formula  space group  system  functional  remark  result
Rb3ScBi2  Ibam  (031) surface  ML-r2SCAN+rVV10  -  E_vac − E_VBM 2.51 eV
potassium lead platinum oxide KPbPt6O8  #200  -  ML-r2SCAN  -  resistivity ρ at 300 K 15.8 μΩ·cm
nickel manganese oxide NiMnO3  #148  -  ML-r2SCAN+U  -  bulk modulus B 208 GPa
Ga  Fm-3m  dilute Mo solute  ML-r2SCAN  -  E_sol relative to the pure solute element 0.18 eV
amorphous Si2La2O7 on AlGaAs2  -  -  ML-r2SCAN with hybrid band edges  a learned potential made the glass; this method failed a lab check  CBO (Si2La2O7 − AlGaAs2) 2.03 eV
InAs0.6875P0.3125/In0.9375Ga0.0625P heterojunction grown on InAs0.4375P0.5625(001)  -  -  ML-HSE06 + spin-orbit coupling  this method failed a lab check  VBO (InAs0.6875P0.3125 − In0.9375Ga0.0625P) 0.26 eV
K0.5Ag0.5NbO3/KTa0.5Nb0.5O3 heterojunction grown on NdScO3(001)  -  -  an ML model of a dielectric-dependent hybrid + spin-orbit coupling  this method failed a lab check  VBO (K0.5Ag0.5NbO3 − KTa0.5Nb0.5O3) 0.33 eV
Pt(100) (Fm-3m)/GaP(100) (F-43m) contact  -  -  ML-r2SCAN+rVV10 with HSE06 band edges  this method failed a lab check  n-type barrier height 1.58 eV
Ca2N/single-layer InSe  -  -  ML-r2SCAN+rVV10 with HSE06 band edges  this method failed a lab check  n-type barrier height 0.37 eV
W  Im-3m  dilute Rh solute  ML-r2SCAN  -  E_sol relative to the pure solute element 0.97 eV
glassy Ge0.54Zr0.46O2  -  -  ML-r2SCAN+rVV10  a learned potential made the glass  elastic modulus (E) 91 GPa
LiMnN  Pbam  (110) surface  ML-r2SCAN  -  E_vac − E_VBM 2.29 eV
B2 O6 Rh1 Y1(0 1 1)  #2  -  ML-r2SCAN  -  E_vac − E_VBM 5.72 eV
Ga3PO7(11-20) (R3m)/PbTiO3(100) (Pm-3m) stack, fit 2  -  -  ML-r2SCAN+rVV10 with HSE06 band edges  -  VBO (Ga3PO7 − PbTiO3) -1.71 eV
CoNiRuGa  F-43m  -  ML-r2SCAN  -  bulk modulus B 211 GPa
CuMgGaS3  Cm  Cu on Mg's site  ML-DD-RSH-CAM  further charges may be stable  transition level ε(0/−) measured from the VBM 1.45 eV
calcium nickel silicide CaNi4Si  #65  (2 0 1) facet  ML-RPBE  -  ΔE_H (RPBE) -0.74 eV
BaCr on amorphous HfO2  -  -  ML-r2SCAN  a learned potential made the glass  unrelaxed interfacial separation energy per unit area 2.43 J m⁻²
glassy SiLaTaOxNy (Si:La:Ta = 88:6:6, O:N = 65:35)  -  -  ML-r2SCAN  a learned potential made the glass  per-atom formation energy -2.21 eV per atom
Al0.5625Ga0.4375Sb/In0.4375Ga0.5625As heterojunction grown on InP(001)  -  -  ML-HSE06 + spin-orbit coupling  this method failed a lab check  CBO (In0.4375Ga0.5625As − Al0.5625Ga0.4375Sb) -0.87 eV
Te4 Ti3 Y1  #229  -  ML-r2SCAN  -  rigidity modulus 38.6 GPa
VSi2 on an InP(110) substrate  -  -  ML-r2SCAN  -  interfacial energy 1.62 J m⁻²
As2 Ba3 In1 Li1 O5 Sc2  #119  -  ML-r2SCAN  -  ε∞ (r2SCAN) 6.32
Mn3Bi2S2  I213  -  ML-r2SCANh  -  ΔHf -0.47 eV per atom